# ML estimates for real and hypothetical materials (not calculations)

formula, symmetry, functional, fractional change in magnetic moment per fractional change in volume
Ti5MoIr2, P-4m2, ML-r2SCAN meta-GGA, 1.9